Machine-learning estimates, not calculations

Task: estimate the ML-estimated HSE06 result for Ba on Hf's site next to Fe on Hf's site in monoclinic HfO2.
Answer: defect-pair binding energy for Ba_Hf(0) + Fe_Hf(+1) → Ba_Hf–Fe_Hf(+1) 1 eV